Estimates from a network trained on simulations.

## Zr$_{4}$CSb$_{2}$Se (P$\bar{3}$m1)
ML-r2SCAN results
DOS at the Fermi level: 0.321 per eV per atom

## NiMnVS4 (P2/c)
ML-r2SCAN results
DOS at the Fermi level: 0.318 per eV per atom

## Zn$_{3}$Cu$_{3}$Au$_{10}$ (Pmm2)
ML-r2SCAN results
DOS at the Fermi level: 0.269 per eV per atom

## Sc$_{3}$Ru$_{3}$Sn$_{2}$Si (P$\bar{6}$2m)
ML-r2SCAN results
DOS at the Fermi level: 0.272 per eV per atom